compound	space group	functional	bulk modulus B [GPa]
LiFeSe$_3$	Pm-3m	ML-r2SCAN+U	58
Y2CuIn8	P4/mmm	ML-r2SCAN meta-GGA	62
Sc3AsTe3	P63/m	ML-r2SCAN+rVV10	42.6
Li$_3$BaCd$_2$P$_3$	I4mm	ML-r2SCAN meta-GGA	50.2
K2Ga4O5(OH)4·H2O	P-1	ML-r2SCAN meta-GGA	38.0
La$_{12}$Al$_9$Zn$_3$B$_8$Pd$_4$	P-62m	ML-r2SCAN meta-GGA	77
MgCuZn$_2$	P-62m	ML-GGA-PBEsol	89
In2Ni3Pt9	R-3	ML-r2SCAN meta-GGA	217